| Compound | Space group | Functional | Remark | Result |
|---|---|---|---|---|
| a-Zr0.83Mg0.17O0.732N0.732 | - | ML-r2SCAN with HSE06's shift | a learned potential made the glass; this method failed a lab check | predicted optical gap E_opt from Tauc extrapolation 3.03 eV |
| O12OsTb6 | R-3, No. 148 | ML-hybrid DFT (HSE06) | 4f levels left out | predicted energy gap 1.36 eV |
| a-SiO2/(In,Ti)O_x/a-HfO2 (In:Ti = 75:25 in the interlayer) | - | ML-DFT (r2SCAN) | a learned potential made the glass; this method failed a lab check; the HfO2 is largely crystalline | Vth change -0.111 V |
| TiN(100) (Fm-3m)/SrCaSi(100) (Pnma) junction | - | ML-r2SCAN+rVV10 | this method failed a lab check | W_sep 0.66 J/m² |